Estimates, from a fitted model

Columns: ML-estimated heat of formation [eV/atom]; ML-estimated volume per atom [Å^3]; ML-estimated Debye temperature [kelvins]
Cu<sub>2</sub>Zn<sub>3</sub>BeSiSe<sub>8</sub> is -0.68 21.1 272
Pd<sub>3</sub>Ni is -0.04 13.90 311
BaH6SeO7 is -1.38 11.37 281
Eu3Fe5SiO14 is -2.53 11.57 458
Se<sub>0.46</sub>Te<sub>0.54</sub> is -0.02 29.7 155
NaH<sub>3</sub>F<sub>4</sub> is -2.04 10.98 306
GeO is -1.41 15.04 380
GeSb3 is -0.01 27.4 211
CdAs<sub>2</sub>H<sub>2</sub>F<sub>14</sub> is -2.15 12.92 218
Nd<sub>2</sub>SrAs<sub>2</sub>O<sub>7</sub> is -2.81 14.90 347
Cu<sub>0.92</sub>Co<sub>2.02</sub>Mn<sub>0.05</sub>S<sub>4</sub> is -0.51 15.27 357
Tm2CoTe2F5 is -2.84 18.76 221
Y3I2 is -1.05 32.2 190
Rb2AlBiAu2Br14 is -0.91 34.5 104
GaBrO is -1.71 20.9 230
CaMn<sub>2</sub>S<sub>3</sub> is -1.51 19.90 353